Estimates from a network trained on simulations for materials that may not exist:

With ML-HSE06, we obtain for Cu<sub>2</sub>MgGeSe<sub>4</sub>(001) (space group I-42m) (from the bulk band edges) a VBM depth below vacuum of 5.34 eV.

With ML-r²SCAN, we obtain for the (001) surface of SrAl4O7 (space group C2/c) (from the bulk band edges) a VBM depth below vacuum of 6.53 eV.